Crystal	Symmetry	System	Theory	Result
ordered AlAs0.25P0.75	P-43m, #215	one arsenic and one aluminum atom with their lattice sites swapped, charge: 0	ML-r²SCAN	energy to exchange two nearby atoms 3.21 eV
NbAl2Cr3CuRh4	I-4m2, #119	(001)-oriented surface	ML-r²SCAN	surface energy 2.28 J/m2